- AgTl3Se4 [P21/m]: ML-r2SCAN mean atomic volume 28.2 A^3/atom